Learned estimates of DFT results for materials that may not exist (not calculations)

We ran ML-r²SCAN on BaGe6N8 (Imm2) (at 300 kelvin) and found that its isotopically pure κph is 10.7 W m-1 K-1.

We ran ML-r²SCAN on Pb3Ba on amorphous Al2O3 (remark: a learned potential made the glass; this method failed a lab check) and found that its WF_eff is 3.43 eV.

When 3C-SiC(001) contacted by HfNi2Ga is calculated with ML-r²SCAN, the γ_int is 1.34 J m-2.

We ran ML-PBEsol + spin-orbit coupling on Ca2Ga2In3Pt3 (Cmc2_1) and found that its resistivity ρ at 300 K is 28.6 uOhm cm.

We ran ML-r2SCAN with HSE06's shift on glassy MgO-WO3 (36 mol% WO3, balance MgO) (remark: a learned potential made the glass; this method failed a lab check) and found that its predicted Tauc band gap is 4.45 eV.

We ran ML-r2SCAN with HSE06 band edges on substitutional Br on the S site (Br_S) in disodium sulfide (Na2S) (Fm-3m) (remark: further charges may be stable) and found that its transition level ε(+1/0) measured from the VBM is 3.43 eV.

We ran ML-r²SCAN on Al4Si4Y3 (Immm) and found that its bare plasma frequency ωpl is 4.35 eV.

When Ba at infinite dilution in tellurium (Te) (R-3m) is calculated with ML-r2SCAN+rVV10, the ΔH_sol (elemental solute reference) is -2.77 eV.